At the ML-HSE06 level, Mg7Ag6Ge2O14 in #35 shows an optical permittivity ε_opt of 3.87.

According to ML-r²SCAN with HSE06 band edges, the SiGe (110)/La5Si3 interface (remark: this method failed a lab check) has an electron injection barrier of 0.66 eV.

According to ML-r²SCAN, ordered Sr0.5Ca0.5O2 in #12 (remark: without LO-TO splitting) has a highest Γ-point phonon frequency of 931 cm-1.

At the ML-r²SCAN with HSE06 band edges level, a S-on-Hg antisite defect in ordered Hg0.5Mg0.5S in #33 (remark: further charges may be stable) shows a (+/0) CTL above the VBM of 0.85 eV.

According to ML-r²SCAN+rVV10 with HSE06 band edges, the Co (0001)/1L WSi2N4 contact (remark: this method failed a lab check) has an electron injection barrier of 1.01 eV.

At the ML-r²SCAN level, ordered K0.125Rb0.875NaO in #3 (temperature: 300 K) shows a lattice thermal conductivity without isotope scattering of 0.96 W/m·K.

At the ML-r²SCAN level, Y5Co2Au2 in #64 shows a free-carrier plasma frequency of 1.89 eV.

According to ML-r²SCAN+U, PbV(PO4)2 in #12 has a hole effective mass of 8.0 mₑ.

According to ML-r²SCAN, PtGa in #88 has an electron-phonon resistivity at 300 K of 24.3 μΩ cm.

According to ML-HSE06, La incorporated on the Mg sublattice in MgTi2O2(PO4)2 in #14 (remark: further charges may be stable) has a (+/0) CTL above the VBM of 4.04 eV.

At the ML-HSE06 level, MgBeAlNbN4 in Pc shows a predicted energy gap of 4.27 eV.

According to ML-r²SCAN+rVV10, Pnma CaH2(001) on P42/mnm MgF2(110) (remark: this method failed a lab check) has a W_sep of 0.94 J/m^2.

At the ML-r²SCAN+rVV10 level, tribarium diantimonide in #164 (temperature: 300 K) shows a lattice thermal conductivity without isotope scattering of 1.17 W/m·K.

At the ML-r²SCAN with HSE06 band edges level, F incorporated on the O sublattice in mullite-type Bi2Al4O9 (in the growth limit that most favours this defect) (remark: further charges may be stable) shows a defect formation energy E^f for a mid-gap Fermi level of 0.15 eV.

At the ML model of a dielectric-dependent hybrid + SOC level, the junction between KTa0.75Nb0.25O3 and CaZrO3 (substrate: BaZrO3(001)) (remark: this method failed a lab check) shows a conduction-band offset (CaZrO3 minus KTa0.75Nb0.25O3) of 2.11 eV.

According to ML-r²SCAN, the diamond (111)/WRh3 interface has an interface energy of 3.80 J/m^2.

According to an ML model of a dielectric-dependent hybrid + SOC, the junction between β-Al0.75In0.25GaO3 and β-(Al0.375Ga0.625)2O3 (substrate: β-Al1.25In0.5Ga0.25O3(010)) (remark: this method failed a lab check) has a valence-band offset (β-Al0.75In0.25GaO3 minus β-Al0.75Ga1.25O3) of -0.01 eV.

At the ML-r²SCAN+rVV10 level, glassy Ta0.81Ba0.19O2.215 (remark: a learned potential made the glass) shows a material density of 7.25 g/cm^3.

At the ML-r²SCAN+U level, LiFeF4 in Cmcm shows a shear modulus μ of 34.7 GPa.

According to ML-r²SCAN, the (114) surface of Ta6ReNb in I4/mmm has a work function φ of 4.76 eV.

According to an ML model of the study of adsorption in HSE06 (starting from r²SCAN's structures), a (1 0 0)-oriented surface of barium monoxide in #225 has a CO adsorption energy (HSE06) of -0.58 eV.

According to ML-HSE06 + SOC, AlAs0.9375Sb0.0625/In0.5625Al0.4375As0.0625P0.9375 on InP(001) (remark: this method failed a lab check) has a conduction-band offset (In0.5625Al0.4375As0.0625P0.9375 minus AlAs0.9375Sb0.0625) of 0.09 eV.

At the ML-HSE06 + SOC level, the junction between InGaAs (In content 75%) and InAsP (P content 18.75%) (substrate: GaSb(001)) (remark: this method failed a lab check) shows a valence-band offset (In0.75Ga0.25As minus InAs0.8125P0.1875) of 0.12 eV.

At the ML-r²SCAN level, glassy TeInOxNy (Te:In = 51:49, O:N = 75:25) (remark: a learned potential made the glass) shows a total dielectric constant (electronic + ionic) of 18.7.

According to ML-r²SCAN+rVV10, a (2 0 1)-oriented surface of AgMg2AlSe4 in #8 has a surface energy per unit area of 0.53 J/m^2.

At the ML-r²SCAN+U level, CsHf2Zr2NO7 in #38 shows an optical permittivity ε_opt of 3.74.

According to ML-HSE06+D3, BiAlTeS2 in #166 has a predicted energy gap of 1.43 eV.

At the ML-r²SCAN, from the Fermi surface level, Hg2Ti3Nb5O12 in #166 shows an average unscreened plasma frequency of 2.09 eV.

At the ML-HSE06 level, Nb2Cu2B in #12 shows a predicted energy gap of 0.00 eV.

At the ML-r²SCAN+U level, Mg3FeRhO6 in #167 (temperature: 300 K) shows a lattice thermal conductivity without isotope scattering of 5.9 W/m·K.

At the ML-r²SCAN level, a (1 1 0)-oriented surface of LaTi2Pt3 in #123 shows a surface energy per unit area of 1.32 J/m^2.

According to ML-r²SCAN, a largely disordered Ba3Al/amorphous Al2O3 gate stack, interfacial oxygen 4.5 nm⁻² (remark: a learned potential made the glass; this method failed a lab check) has a gate electrode EWF of 2.99 eV.